Neural-network predictions for possibly hypothetical materials (not simulated directly)

Compound, Space group, Functional, sub-bandgap reflectance
Ag2HgSiSe2Te2, Fmm2, ML-hybrid DFT (HSE06), 0.24
Mg2Ta2VO8, C2/c, ML-hybrid DFT (HSE06), 0.11
SnPt4Pb3S16, C222_1, ML-r2SCAN and r2SCAN+rVV10, 0.29
CdBeS2, Cm, ML-DFT (r2SCAN), 0.16
PdAs2O6, P-42m, ML-hybrid DFT (HSE06), 0.11
Hf3Ti2GeO12, Ima2, ML-hybrid DFT (HSE06), 0.14
ScGaAl2O6, R3, ML-DFT (r2SCAN), 0.10
BaZnPF, P4/nmm, ML-hybrid DFT (HSE06), 0.18
PaSb3N4O4, P-1, ML-DFT (r2SCAN), 0.19
Cd2P2O7, P-1, ML-hybrid DFT (HSE06), 0.07
Ca2YRbS4, P2/m, ML-hybrid DFT (HSE06), 0.12
CsB3O5, Pna21, ML-hybrid DFT (HSE06), 0.049
BiSnSbO6, P-31c, ML-DFT (r2SCAN), 0.13
RbCoF3, P63/mmc, ML-hybrid DFT (HSE06), 0.042
KErW2O8, C2/c, ML-hybrid DFT (HSE06), 0.11
PbGeSi3O9, R3, ML-DFT (r2SCAN), 0.08
LiAsSe2, P-1, ML-hybrid DFT (HSE06), 0.22
CaLu2Al2O7, I4/mmm, ML-hybrid DFT (HSE06), 0.10
Ga3Bi2SbO9, R3, ML-hybrid DFT (HSE06), 0.14
BOS, P1, ML-hybrid DFT (HSE06), 0.10
CaMnIrO6, P312, ML-hybrid DFT (HSE06), 0.18
Y8ZnSeO16, Cmcm, ML-DFT (r2SCAN), 0.11
Gd2O2Se, P-3m1, ML-hybrid DFT (HSE06), 0.15
Sr3ScCrO6, R-3c, ML-r2SCAN+U and HSE06, 0.11
monazite-type YPO4, -, ML-hybrid DFT (HSE06), 0.08
Ba3Si4As6, P2_1/m, ML-hybrid DFT (HSE06), 0.25
IrSO4, Ima2, ML-hybrid DFT (HSE06), 0.12
NiNbO4, I4_1md, ML-PBEsol+U, 0.29
BaAu6O4, Fm-3m, ML-hybrid DFT (HSE06), 0.17
SrScRhS4, P2_1/c, ML-r2SCAN and r2SCAN+rVV10, 0.24
CsYPdO3, C2/m, ML-hybrid DFT (HSE06), 0.12
RbBaAsS4, Pnma, ML-hybrid DFT (HSE06), 0.11